These calculated values have been blurred a little, so none is exact.

Our approximate r²SCAN estimate of the upper bound on the migration barrier (in all three dimensions) for Ge migration by the interstitial mechanism in ZnO (P63mc, wurtzite, charge +2) (remark: In r2SCAN a form with the displaced host atom further from the guest, or the host further rearranged, lies up to 0.3 eV below the lowest compact form) is 0.85 eV.
What does approximate r²SCAN give for the free energy of segregation to grain boundaries of Li-doped hcp-Co at 550 K? -0.17 eV.
The hole barrier that approximate r2SCAN with HSE06 band edges assigns to a Ti2Ga3 contact on CdSe (0001) (remark: this method failed its lab check) is 1.99 eV.
Estimated transition level above valence band (+1/0) for In vacancy in bixbyite In2O3 (Ia-3) (remark: the host may rearrange around v_In(+1)) (approximate r²SCAN): about -0.1 eV.
In this work, the segregation energy at the deepest site for Mo-doped Pt at 700 K at the approximate r²SCAN level is -0.41 eV.
Applied to the Mg-vacancy pair (MgIn–VIn) in cubic In2O3 (remark: the host may rearrange around Mg_In–v_In(+1)), approximate PBE0 gives the transition level above valence band (+1/0) as 1.04 eV.
